Values estimated by a neural network for real and hypothetical materials:

* Hf$_3$Lu/a-ZrO$_2$, with 2 interfacial O atoms per nm²: ML-r2SCAN meta-GGA (remark: a learned potential made the glass; this method failed a lab check) effective gate work function φ$_m$,eff 3.6 eV
* AlIn/a-SiO$_2$: ML-r2SCAN meta-GGA (remark: a learned potential made the glass; this method failed a lab check) effective gate work function φ$_m$,eff 4.0 eV
* Hf3Sb on amorphous HfO2 with 2 O/nm² between them: ML-r2SCAN meta-GGA (remark: a learned potential made the glass; this method failed a lab check) effective gate work function φ$_m$,eff 3.5 eV
* Ta$_3$Lu/a-HfO$_2$, with 2 interfacial O atoms per nm²: ML-r2SCAN meta-GGA (remark: a learned potential made the glass; this method failed a lab check) effective gate work function φ$_m$,eff 3.5 eV
* Mg$_3$Re/a-Al$_2$O$_3$: ML-r2SCAN meta-GGA (remark: a learned potential made the glass; this method failed a lab check) effective gate work function φ$_m$,eff 3.3 eV
* crystalline BeRu/a-Al$_2$O$_3$: ML-r2SCAN meta-GGA (remark: a learned potential made the glass; this method failed a lab check) effective gate work function φ$_m$,eff 4.6 eV
* Mo$_3$Sc/a-SiO$_2$: ML-r2SCAN meta-GGA (remark: a learned potential made the glass; this method failed a lab check) effective gate work function φ$_m$,eff 3.5 eV
* PtSr on amorphous Al2O3 with 4.5 O/nm² between them: ML-r2SCAN meta-GGA (remark: a learned potential made the glass; this method failed a lab check) effective gate work function φ$_m$,eff 3.7 eV
* largely disordered BeW/a-Al$_2$O$_3$: ML-r2SCAN meta-GGA (remark: a learned potential made the glass; this method failed a lab check) effective gate work function φ$_m$,eff 4.1 eV
* Co$_3$Ir/a-Al$_2$O$_3$, with 7 interfacial O atoms per nm²: ML-r2SCAN meta-GGA (remark: a learned potential made the glass; this method failed a lab check) effective gate work function φ$_m$,eff 5.9 eV
* crystalline Hf$_3$Mg/a-HfO$_2$: ML-r2SCAN meta-GGA (remark: a learned potential made the glass; this method failed a lab check) effective gate work function φ$_m$,eff 3.5 eV
* Re$_3$Ir/a-Al$_2$O$_3$: ML-r2SCAN meta-GGA (remark: a learned potential made the glass; this method failed a lab check) effective gate work function φ$_m$,eff 4.5 eV
* W3Zn on amorphous ZrO2: ML-r2SCAN meta-GGA (remark: a learned potential made the glass; this method failed a lab check) effective gate work function φ$_m$,eff 4.0 eV
* largely disordered Cd/a-ZrO$_2$: ML-r2SCAN meta-GGA (remark: a learned potential made the glass; this method failed a lab check) effective gate work function φ$_m$,eff 3.9 eV
* crystalline Ni3Ir on amorphous ZrO2: ML-r2SCAN meta-GGA (remark: a learned potential made the glass; this method failed a lab check) effective gate work function φ$_m$,eff 4.7 eV
* crystalline Hf$_3$Nb/a-HfSiO$_4$: ML-r2SCAN meta-GGA (remark: a learned potential made the glass; this method failed a lab check) effective gate work function φ$_m$,eff 3.9 eV